zinc(0001) on fluorite-type barium fluoride (111) / ML-r²SCAN+rVV10 with HSE06 band edges / electron barrier 3.26 eV
Sc$_{5}$GaTe$_{4}$ (R$\bar{3}$m) / ML-r²SCAN+rVV10 / formation energy -1.20 eV/atom
Y$_{3}$ZrAs$_{4}$ (Cmmm) / ML-r2SCAN / bulk modulus 93 GPa
amorphous Fe67Bi33 oxide / ML-r²SCAN+rVV10 (remark: a learned potential made the glass) / density 6.85 g/cm³
P42/mnm RuO2(110) on Fd-3m Si(100) / ML-r²SCAN+rVV10 (remark: this method failed a lab check) / work of separation 3.15 J/m²
AuPtAl$_{2}$(101) surface (P4/mmm) / ML-r2SCAN / surface energy 1.06 J/m2
Nb4RhC2 (R3) / ML-r2SCAN / plasma frequency 2.40 eV
amorphous Hf$_{0.44}$Ge$_{0.26}$Ti$_{0.24}$Nb$_{0.06}$O$_{x}$ / ML-r²SCAN with HSE06's shift (remark: a learned potential made the glass; this method failed a lab check) / estimated Tauc gap 4.38 eV
Tl$_{4}$CaCl$_{6}$ (P4/mnc) / ML-r²SCAN+U+rVV10 / formation energy -1.61 eV/atom
Hf5Si3 on InP(110) / ML-r2SCAN / interface energy 0.23 J/m²
amorphous As51Ga23Se12Te14 / ML-r²SCAN+D3 (remark: a learned potential made the glass) / estimated gap without tail states 1.41 eV
Bi$_{2}$AsS$_{2}$ (C2/m), Ga atom occupying a S lattice site / ML-HSE06 (remark: further charges may be stable) / transition level above valence band (0/-1) 0.29 eV
Lu2Fe3CrSi4 (C222) / ML-r2SCAN / formation energy -0.52 eV/atom
amorphous B$_{0.63}$Al$_{0.23}$Si$_{0.14}$O$_{x}$ / ML-r²SCAN+rVV10 (remark: a learned potential made the glass) / Young's modulus 44.3 GPa
amorphous Y-Si-O-N (cation ratio Y:Si = 50:50, N/(N+O) = 0.29) / ML-r2SCAN (remark: a learned potential made the glass) / estimated gap with tail states 3.53 eV
ScRhGa (P$\bar{6}$2m), Sc vacancy diffusion, path: the easiest / ML-r²SCAN on a learned potential's paths / migration barrier 1.59 eV